SrAg2NiV2O8 [C2/c], (10-2) surface by ML-r2SCAN+U → estimated electronic band gap of the surface 2.43 eV
Mg2OS [Pmmn], (010) surface by ML-DFT (r2SCAN) → estimated electronic band gap of the surface 2.41 eV
TeOS(1 1 0) [P2₁3] by ML-DFT (r2SCAN) → estimated electronic band gap of the surface 2.17 eV
TlSn₂F₅(0 0 1) [I4/mcm] by ML-r2SCAN+rVV10 → estimated electronic band gap of the surface 3.48 eV